ML estimates for possibly hypothetical materials (not first-principles results).

With ML-r2SCAN+rVV10 with HSE06 band edges, we obtain for a film of PtCoO2 (0001) on InGaSb2 (112) [zincblende (110)] (remark: this method failed a lab check) an electron barrier of -0.02 eV.
With ML-r2SCAN+rVV10 with HSE06 band edges, we obtain for a film of TbZn (110) on AlSb (110) (remark: this method failed a lab check; 4f levels left out) an electron barrier of 0.79 eV.
Calculations on a film of LaRh (001) on Bi2OSe2 (001) [P4/nmm] with ML-r2SCAN+rVV10 with HSE06 band edges (remark: this method failed a lab check) yield an electron barrier of -0.38 eV.
With ML-r2SCAN+rVV10 with HSE06 band edges, we obtain for Fm-3m Cu(110) on Fm-3m LiCl(100) (remark: this method failed a lab check) an electron barrier of 3.52 eV.